Surrogate-model predictions

formula	symmetry	system	method	energy lowering upon pairing, B_In(0) + Y_In(0) → B_In–Y_In(0) [eV]
bixbyite In2O3	Ia-3	B-on-In substitution in the first coordination shell of the Y-on-In substitution	ML-estimated HSE06	0.25